Machine-learning estimates for materials that may not exist (not simulated directly).

* (110) IrIn surface (Pm-3m): ML-r2SCAN E_surf 1.10 J m⁻²
* LiCl(110) (rock salt type)/Tl(0001) interface: ML-r2SCAN+rVV10 with HSE06 band edges electron barrier height 3.47 eV
* Cs2CaCr2O8 (R-3m): ML-r2SCAN (remark: without LO-TO splitting) highest phonon wavenumber at q = 0 (without LO–TO splitting) 971 1/cm
* single-layer SnS/Ir(111) interface: ML-r2SCAN+rVV10 with HSE06 band edges (remark: this method failed a lab check) electron barrier height 0.96 eV
* Mg2(SO4)S (C2/m), calculated at 300 K: ML-r2SCAN+rVV10 isotopically pure lattice thermal conductivity 13.0 W/(m·K)
* amorphous P84B9Sr7 oxide: ML-r2SCAN+rVV10 (remark: a learned potential made the glass) mass density 2.64 g/cm3
* La2AgGa3Al4 (P-4m2): ML-r2SCAN K0 78 GPa
* GaN with a Hf0.6Sc0.4O1.8 overlayer: ML-r2SCAN with hybrid band edges (remark: a learned potential made the glass; this method failed a lab check) electron barrier height 1.82 eV
* GaN with a Hf0.7La0.3O1.59N0.18 overlayer: ML-r2SCAN with hybrid band edges (remark: a learned potential made the glass; this method failed a lab check) electron barrier height 1.66 eV
* TiZn2IrO6 (I-4m2): ML-r2SCAN+U modulus of rigidity 65 GPa
* film of bcc Na(110) on rhombohedral MoB2(01-12): ML-r2SCAN+rVV10 (remark: this method failed a lab check) W_sep 1.56 J m⁻²
* BaSn2 (P-3m1), neutral Sn vacancy, Sn-rich growth conditions: ML-r2SCAN defect formation enthalpy ΔHf 1.40 eV
* zinc silicon nitride (ZnSiN2) (Pna21), N self-interstitial: ML-r2SCAN with HSE06 band edges (remark: further charges may be stable) (-1/0) thermodynamic transition level above the valence band edge 2.93 eV
* SrZn2O3 (Immm), Pm dopant on a Zn site: ML-r2SCAN with HSE06 band edges (remark: further charges may be stable; 4f levels left out) (0/+1) thermodynamic transition level above the valence band edge 2.97 eV
* (10-10) YTe2 surface (P-3m1): ML-vdW-DF-cx electron work function 5.30 eV
* Ho2CdS4 (Pm): ML-HSE06 optical permittivity ε_opt 5.56
* Pt8In2P (P4/mmm): ML-r2SCAN modulus of rigidity 70 GPa
* cubic LuRh2(110) contact on cubic ScF3(100): ML-r2SCAN+rVV10 with HSE06 band edges (remark: this method failed a lab check) electron barrier height 1.67 eV
* PtTe (P63/mmc): ML-r2SCAN (remark: without LO-TO splitting) highest phonon wavenumber at q = 0 (without LO–TO splitting) 160 1/cm
* (010) Y6SbP4 surface (Cmcm): an ML model of the study of adsorption in HSE06+D4 (starting from r2SCAN's structures) HSE06-D4 adsorption energy of CO -2.14 eV
* hexagonal NbSe2(0001) contact on hexagonal InN(10-10): ML-r2SCAN+rVV10 with HSE06 band edges (remark: this method failed a lab check) electron barrier height -0.30 eV
* (0001) BaMg2As2 surface (P-3m1), from the bulk band edges: ML-HSE06 valence band maximum below the vacuum level 4.12 eV
* film of hexagonal WC(11-20) on trigonal PtSe2(0001): ML-r2SCAN+rVV10 (remark: this method failed a lab check) W_sep 1.52 J m⁻²
* SAg2Zn8 (Immm): ML-r2SCAN K0 84 GPa